Surrogate-model predictions for materials that may not exist

Compound; Symmetry; System; Method; Remark; Result
Cs2Hg3Te4; Ibam; neutral V_Te, Te-rich conditions; ML-r2SCAN+rVV10; -; defect formation enthalpy ΔHf 1.3 eV
CsTlBr4; P21/c; -; ML-r2SCAN+rVV10; -; hole effective mass mh* 4 m_e
non-crystalline Si0.72La0.19Al0.09O1.86; -; -; ML-r2SCAN with HSE06's shift; "a learned potential made the glass; this method failed a lab check"; estimated optical band gap Eg from the Tauc plot 6.6 eV
Fd-3m MgSc2S4(100) on P63/mmc WSe2(0001); -; -; ML-r2SCAN+rVV10; this method failed a lab check; interfacial work of separation 0.2 J m⁻²
W2SeS3; Pm; P_S; ML-r2SCAN+rVV10 with HSE06 band edges; further charges may be stable; transition level ε(0/−) measured from the VBM 0.1 eV
SrIn5Al; P4/mmm; -; ML-r2SCAN meta-GGA; -; plasma frequency 6.3 eV
non-crystalline Te0.87Zn0.13O1.87; -; -; ML-r2SCAN meta-GGA; a learned potential made the glass; static relative permittivity εr 22
CaAg4MgS4; P-3m1; -; ML-r2SCAN meta-GGA; -; ε∞ (r2SCAN) 6.9
Be5TaN5; Pbcm; beryllium hopping between interstitial positions, ion charge: 2, path: the easiest; ML-HSE06 on a learned potential's paths; -; activation energy for migration 0.9 eV
non-crystalline SiYScOxNy (Si:Y:Sc = 44:31:25, O:N = 90:10); -; -; ML-r2SCAN meta-GGA; a learned potential made the glass; energy of formation per atom -3.2 eV atom⁻¹
Fe3Al (114); I4/mmm; -; ML-r2SCAN+rVV10; -; surface formation energy 2.5 J m⁻²
BaZr3Co4F22; P-6; -; ML-r2SCAN+U; -; CBM effective mass 44 m_e